Source of all values: a machine-learned model estimating the named method's output, not calculations or measurements. Some random noise has been added.

With exchange and correlation described by ML-predicted DFT-HSE06, the binding energy of the complex (energy cost of separating the pair) for neutral pair from neutral constituents for Bi on Ge's site next to Ta on Ge's site in diamond-cubic Ge (Fd-3m) is 0.8 eV.
For reference, the ML-predicted r2SCAN+rVV10 relaxed adhesion energy (work per area to split the interface, minimized over which surface keeps the impurity) for NiAl(110) on WSi<sub>2</sub>(001) (molybdenum disilicide structure) with F at 1/4 monolayer coverage between them (remark: this method has passed no lab check, and failed one on pairs that react) is 1.7 J/m^2.
Note that the ML-predicted DFT-HSE06 association energy (positive if bound) for neutral pair from neutral constituents for the Sc-Zn pair (Sc$_\text{Si}$–Zn$_\text{i}$) in zinc-blende Si$_{0.5}$Ge$_{0.5}$ (F$\bar{4}$3m, chemically ordered alloy) is about 3.1 eV.
Within the ML-predicted DFT-r2SCAN approximation, the segregation energy (negative when the best interface site is more stable than a site inside the semiconductor) for YSi on SiGe(100) with one N atom in an interstitial position at the interface (remark: an idealized interface) takes the value about -2.8 eV.
